Estimated by a model fitted to DFT

Formula  Symmetry  Case  Method  Remark  Result
α-quartz SiO2  -  single Na atom replacing Si next to Cu at an interstitial site  ML-predicted HSE06  -  E_B (neutral) 7.68 eV
HfO2  Pca21  nearest-neighbour pair of a single Lu atom replacing Hf and Ta substituting for Hf  ML-predicted HSE06  -  binding energy (positive if they attract) (between neutral defects) 4.35 eV
θ-Al2O3  C2/m  Re on Al's site next to Sr on Al's site  surrogate HSE06  shallow levels aren't counted  0/-1 charge-state transition energy above the VBM 4.49 eV
3C-SiC  -  Cr_C–V_C complex carrying total charge -2  estimated r2SCAN  -  kinetic barrier to long-range diffusion 4.88 eV
wurtzite AlN  P63mc  Ga_Al substitution next to a H atom at an interstitial site  ML-predicted HSE06  -  binding energy (positive if they attract) (Ga_Al(0) + H_i(+1) → Ga_Al–H_i(+1)) 0.16 eV
ZB InP  -  complex of As substituting for P and Y at a site normally held by In at nearest-neighbour separation  surrogate HSE06  -  equilibrium binding energy at the conduction band's bottom -0.02 eV
monoclinic ZrO2  -  extra, interstitial Co atom beside substitutional Mg on the Zr sublattice  ML-predicted HSE06  shallow levels aren't counted  0/-1 level below the conduction band minimum 1.95 eV
h-BN  P63/mmc  Cd in place of one B atom next to a vacancy on the N site  ML-predicted HSE06  shallow levels aren't counted  +1/0 level relative to the VBM 0.81 eV
wurtzite GaN  P63mc  substitutional Ge on the Ga site as a nearest neighbour of interstitial Ni  surrogate HSE06  -  defect-pair binding energy for Ge_Ga(+1) + Ni_i(0) → Ge_Ga–Ni_i(+1) 0.04 eV
Hf0.5Zr0.5O2 in hafnia's polar orthorhombic form, with Hf and Zr in alternate (001) planes  -  N on interstitial sites in charge state +1  ML-estimated HSE06  -  hopping barrier for long-range diffusion 1.4 eV
β-Ga2O3  -  nearest-neighbor pair of a F_i interstitial and a Cl atom at an interstitial site  ML-HSE06  shallow levels aren't counted  +1/0 level, VBM-referenced 0.89 eV
zinc-blende GaAs  -  one Mo atom in place of a host Ga atom adjacent to a single Si atom replacing Ga  estimated HSE06  -  binding energy of the pair in charge state +2 -0.22 eV